Estimates, from a fitted model

# ML-estimated bulk modulus [gigapascals]; ML-estimated hardness [GPa]; ML-estimated melting point [kelvins]; ML-estimated enthalpy of formation from the elements [eV per atom]
Mg₆Co₁₆As₇ = 130 6.4 1329 -0.31
SmMn₂Mo₄N₆ = 250 14 1906 -0.72
magnesium monofluoride (MgF) = 66 3.4 1190 -2.74
TaTi₃Mn₈ = 150 11 1708 -0.26
ScGaO₃ = 200 12 2205 -3.11
La₃Y₃Rh = 42 1.5 1105 -0.33
TlInO3 = 170 6.0 1608 -1.36
orthorhombic Al₀.₁Fe₀.₉O₂H (No. 31) = 140 6.5 1187 -1.56
NaCuTaO4F (Pna21) = 80 5.7 1302 -2.30
SrFe2As0.4Sb1.6Sn0.015 (I4/mmm) = 59 3.0 1452 -0.47
F6SnSr = 23 1.9 1144 -3.28
Te₂S₅ = 15 0.9 529 0.00
Cu4Os = 180 3.9 1318 0.16
Na(H3PO4)(HSeO4) = 30 1.7 579 -1.48
Ce8SbMo6 = 66 2.7 1302 -0.22
La₂Mg₂VGaN₆ = 130 9 1798 -1.21